Within ML-DFT-r2SCAN, PtAu<sub>2</sub>Mg<sub>3</sub>Eu<sub>2</sub> (space group Cm) is found to have a v<sub>m</sub> of 1.9 km s⁻¹. Cs6VCl12 (space group R-3) was studied in ML-DFT-r2SCAN, where its V/N equals 37 A^3/atom. AlBa<sub>2</sub>SbS<sub>5</sub> (space group Cmc2<sub>1</sub>) was studied in ML-r2SCAN+rVV10, where its predicted volumetric deformation potential of the energy gap equals 1.1 eV. AgCuBaGe<sub>2</sub> (space group I-4m2) was studied in ML-DFT-r2SCAN, where its mean-field ordering temperature equals 100 K. CoZrW2S6 (space group No. 156) was studied in ML-r2SCAN+rVV10, where its N(E<sub>F</sub>) equals 0.19 per eV per atom. Within ML-r2SCAN+rVV10 shifted to the HSE06 gap, NpTl<sub>2</sub>FrCl<sub>6</sub> (space group R3) is found to have an Abbe's number of 35. Sn2Ir3Al (space group Cmmm) was studied in ML-DFT-r2SCAN, where its ΔH<sub>f</sub> (incl. SOC) equals -0.3 eV/atom. Li<sub>2</sub>NaGe<sub>3</sub>Br<sub>3</sub>F<sub>6</sub> (space group P2<sub>1</sub>/c) was studied in ML-r2SCAN+rVV10, where its energy separation between the two highest valence bands equals 0.00 eV.